Machine-learning estimates, not calculations

rock-salt MgO, substitutional Sn on the Mg sublattice next to a H atom at an interstitial site by surrogate HSE06 → binding energy evaluated at the valence band's top -0.87 eV